# Learned estimates of DFT results

Sr$_2$FeRuO$_6$ (strontium iron ruthenium oxide) (P$\bar{1}$), $\mathrm{V_{O}}^{×}$, O-rich
functional: ML-DFT (r2SCAN)
ΔE$_f$: 3.53 eV

ZrRuSi (zirconium ruthenium silicide) (Pnma)
functional: ML-DFT (r2SCAN)
remark: without LO-TO splitting
highest phonon wavenumber at q = 0 (without LO–TO splitting): 396 1/cm